Estimated by a model fitted to DFT

| Crystal | Method | Remark | Work of separation W_sep [J/m²] |
|---|---|---|---|
| orthorhombic LaInO3(100) with an orthorhombic SrZrO3(001) overlayer | ML-estimated r2SCAN+rVV10 | - | 2.8 |
| I4/mmm Ba2SnO4(001) on Fm-3m PbSe(100) | ML-estimated r2SCAN+rVV10 | - | 0.9 |
| tetragonal Mo2B(101) with a hexagonal ScB2(11-20) overlayer | ML-estimated r2SCAN+rVV10 | - | 4.5 |
| Pnma Ru2Si(010) on P-6m2 TaN(11-20) | ML-estimated r2SCAN+rVV10 | - | 4 |
| tetragonal HfH2(112) with a rhombohedral MoB2(01-12) overlayer | ML-estimated r2SCAN+rVV10 | - | 3.1 |
| I4/mmm Pr2O2Te(101) on R-3m Bi2Te3(0001) | ML-estimated r2SCAN+rVV10 | - | 0.4 |
| B-terminated MgB2(10−14) (aluminium diboride structure)–Ca(111) interface | ML-estimated r2SCAN+rVV10 | this method has passed no lab check, and failed one on pairs that react | 2 |
| Sc(0001) on MgO(001) (rock salt structure) | ML-estimated r2SCAN+rVV10 | this method failed a lab check: a work of adhesion's change between two substrates | 1.1 |
| cubic PbSe(110) with a double perovskite Ca3WO6(001) overlayer | ML-estimated r2SCAN+rVV10 | - | 0.7 |
| orthorhombic Gd3NbO7(100) with a cubic Si(110) overlayer | ML-estimated r2SCAN+rVV10 | - | 1.5 |
| Fd-3m ZrW2(110) on Fd-3m PrPt2(100) | ML-estimated r2SCAN+rVV10 | - | 4.4 |
| I4/mcm V5Si3(100) on I4/mmm TiH2(112) | ML-estimated r2SCAN+rVV10 | - | 3.1 |
| TaN-terminated Ta2N(10−11) (ε-Fe2N structure)–CuAu(101) interface | ML-estimated r2SCAN+rVV10 | this method has passed no lab check, and failed one on pairs that react | 2.5 |
| hexagonal SrCuAs(0001) with a hexagonal Li3P(10-10) overlayer | ML-estimated r2SCAN+rVV10 | - | 1.4 |
| hexagonal Ti5Si3(10-11) with a fcc Ni(100) overlayer | ML-estimated r2SCAN+rVV10 | - | 4.6 |
| B2 TiRe(100) with a fcc Ag(111) overlayer | ML-estimated r2SCAN+rVV10 | - | 3.1 |